Q: What does ML-r2SCAN+rVV10 with HSE06 band edges give for hexagonal Nb₄AlC₃(0001) on top of orthorhombic barium iodide (001) (remark: this method failed a lab check)?
A: The electron barrier height is 0.69 eV.

Task: estimate the ML-r2SCAN result for Mg4SO3 in P-43m (temperature: 300).
Answer: average LTC at 300 K excluding isotope scattering, from r2SCAN Boltzmann transport calculations 35 W/(m·K)

Task: estimate the ML-HSE06 result for Cd5Be3Te8 in P-4.
Answer: formation energy from the elements -0.52 eV/atom

Task: estimate the ML-r2SCAN+rVV10 with HSE06 band edges result for a sulfur-on-mercury antisite defect (S_Hg) in Cd₇HgS₈ in F-43m (remark: further charges may be stable).
Answer: (+/0) thermodynamic transition level above the valence band edge 0.68 eV

Task: estimate the ML-r2SCAN result for Ca4IrGa3 in Pmm2.
Answer: formation energy from the elements -0.52 eV/atom

Q: What does ML-r2SCAN give for Pt₂Zn₃ in P4/mmm?
A: The estimated VBM–CBM gap is 0.00 eV.

Task: estimate the ML-r2SCAN result for Ag₂GeS₄Zn in Pc.
Answer: total (electronic + ionic) dielectric constant 8.9

Q: What does ML-r2SCAN+rVV10 with HSE06 band edges give for hexagonal silicon nitride (10-10) on trigonal barium zincate (0001)?
A: The valence band step from BaZnO₂ to Si₃N₄ is 0.81 eV.

Task: estimate the ML-HSE06 result for Ag10Si3Se11 in P-1.
Answer: estimated VBM–CBM gap 1.48 eV

Q: What does ML-r2SCAN with hybrid band edges give for the a-Si₂P₂O₉/gallium nitride interface (remark: a learned potential made the glass; this method failed a lab check)?
A: The electron tunneling barrier is 4.45 eV.

Task: estimate the ML-r2SCAN+rVV10 result for Ba2Mg4Te3Se3 in Cmcm.
Answer: modulus of rigidity (G) 20.2 GPa

Task: estimate the ML-r2SCAN result for EuK₃O₆Sb₂ in P-3m1 (remark: without LO-TO splitting).
Answer: highest optical phonon frequency at Γ 732 cm-1

Q: What does ML-HSE06 give for Se-Ge-As glass (32 at.% Ge and 31 at.% As, balance Se) (remark: a learned potential made the glass)?
A: The estimated E_gap (excl. tail states) is 1.75 eV.

Q: What does ML-r2SCAN give for Al₃B₂Be₃Co₂ in P3₁21?
A: The resistivity ρ at 300 K is 33.6 μΩ-cm.

Task: estimate the ML model of a learned potential result for amorphous As33Se55Si12.
Answer: mass density (ρ) 3.82 g/cm3

Q: What does an ML model of a learned potential give for Ge-Sb-Se glass (35 at.% Sb and 10 at.% Se, balance Ge)?
A: The mass density (ρ) is 5.30 g/cm3.